# Approximate values from a learned model (not calculations)

ML-r²SCAN predicts that Fe4 La2 Re1 Zn3 (Imma) has a transport spin polarisation of 27 %. ML-r²SCAN+U gives Ba1 Ca5 Ga2 Mn4 S16 (Cmmm) a transport spin polarisation of 99 %. ML-r²SCAN predicts that Cu2 Mn3 Si2 Ti1 (P3m1) has a transport spin polarisation of 8 %. ML-r²SCAN gives Ru15 Si1 (Pm-3m) a transport spin polarisation of -2 %. ML-r²SCAN gives B2 Gd1 Pd3 (P6/mmm) a transport spin polarisation of -1 %. ML-r²SCAN gives FeNi2WN4 (R-3m) a transport spin polarisation of -1 %. ML-r²SCAN gives As1 La5 Mn1 Sn3 V1 (P4/nmm) a transport spin polarisation of 5 %. ML-r²SCAN gives As1 B1 Fe6 (C2) a transport spin polarisation of 65 %. ML-r²SCAN gives Ir3PdGa4 (P4/mmm) a transport spin polarisation of 13 %. ML-r²SCAN predicts that Ag1 Ir3 (Pm-3m) has a transport spin polarisation of 7 %. ML-r²SCAN gives Mg9 V2 Zn1 (P4/mmm) a transport spin polarisation of 2 %. ML-r²SCAN gives Au1 Cu4 Ni1 (P4/mmm) a transport spin polarisation of 28 %. ML-r²SCAN predicts that Mn1 Sc6 Zn2 (P-62m) has a transport spin polarisation of 11 %. ML-r²SCAN predicts that Ge8 Ir3 Mg4 Rh1 (P-4m2) has a transport spin polarisation of 11 %. ML-r²SCAN predicts that Co4 Ni9 Pd4 Pt1 (P4mm) has a transport spin polarisation of 56 %. ML-r²SCAN gives Co1 Cu6 La8 Rh1 (P-3m1) a transport spin polarisation of 0 %. ML-r²SCAN predicts that U2MnCo10Ni5Ru6 (P212121) has a transport spin polarisation of 16 %. ML-r²SCAN gives C1 Co3 Ge1 La1 (P6/mmm) a transport spin polarisation of 16 %. ML-r²SCAN gives Ir3 Ru3 V2 (P-6m2) a transport spin polarisation of 5 %. ML-r²SCAN gives Y2NbTl2Ni9Pb4 (P-3m1) a transport spin polarisation of 14 %. ML-r²SCAN gives OCo4Cu (P21/m) a transport spin polarisation of 49 %. ML-r²SCAN predicts that Co2 Cu1 Sn1 (Fm-3m) has a transport spin polarisation of 35 %. ML-r²SCAN gives Al1 Co1 Ga2 Ir2 Ti3 (Amm2) a transport spin polarisation of 11 %. ML-r²SCAN predicts that Ir2Co5C4 (Fmmm) has a transport spin polarisation of 5 %. ML-r²SCAN predicts that Ag3 Ca8 Co2 (C2/m) has a transport spin polarisation of 21 %. ML-r²SCAN predicts that Cr2 Fe1 Zn1 (F-43m) has a transport spin polarisation of 9 %. ML-r²SCAN predicts that Cu2 Ga2 Sr3 (C2/m) has a transport spin polarisation of 1 %. ML-r²SCAN predicts that K6Ni3B4Pt23 (P63/mmc) has a transport spin polarisation of 12 %. ML-r²SCAN+rVV10 gives Cr3 Ga2 Mo3 S2 (Cmcm) a transport spin polarisation of -3 %. ML-r²SCAN gives Al1 Cr1 Ir1 Sc1 (F-43m) a transport spin polarisation of 30 %. ML-r²SCAN gives Fe7 Ge7 Mn1 Sc2 (P4/mmm) a transport spin polarisation of 38 %. ML-r²SCAN gives Cr1 Fe3 In5 Rh15 Zr12 (Cmmm) a transport spin polarisation of 3 %.